These calculated values have been blurred a little, so none is exact.

Within approximate DFT-r2SCAN, the segregation energy at the deepest site for vanadium solute in Ni at 850 K comes to -0.36 eV.
When Sb interstitial migration in β-Ga2O3 (#12, 3+ charge state) is treated with approximate DFT-HSE06, the migration barrier (along [0 1 0]) is about 0.80 eV.
If approximate DFT-r2SCAN is used for a Zr–H defect pair (Zr_Sc–H_i) in cubic Sc2O3 (#206), the resulting metastable transition level above valence band (0/-1) is 4.78 eV.
The short answer is that the approximate DFT-r2SCAN transition level above valence band (-1/-2) for a F–Y defect pair (F_O–Y_Al) in alpha-Al2O3 (#167) (remark: some electrons of F_O–Y_Al(-2) may be the host's own) is about 6.57 eV.
Evaluating the segregation energy (from the interior of GaAs) for the Al0.5Ga0.5As/GaAs(001) heterojunction with an interfacial F interstitial (0.78×10¹⁴/cm²) with approximate DFT-r2SCAN gives about -0.81 eV.
Question: For Ta interstitial migration in InP (indium phosphide) (4+ charge state, unpaired electrons: 1), what is the migration barrier (in all three dimensions) in approximate DFT-r2SCAN? Answer: 1.82 eV.
In this work, the transition level below conduction band (+4/+2) for a vacancy of O next to a vacancy of O in bixbyite In2O3 (Ia-3) at the approximate DFT-HSE06 level is 0.73 eV.
Based on approximate HSE06 with spin–orbit coupling, the hole barrier from the first layer into the second for an In0.25Ga0.75As0.1875Sb0.8125/InAs heterostructure, pseudomorphic on InAs(001) is estimated at about 0.77 eV.
Estimated metastable transition level above valence band (+2/+1) for an Al–N defect pair (Al_Ti–N_O) in anatase (TiO2) (approximate DFT-r2SCAN): about 0.60 eV.
For a system consisting of a La–O defect pair (La_Al–O_i) in alpha-Al2O3 (#167), the approximate DFT-HSE06 transition level above valence band (+2/+1) is 0.59 eV.
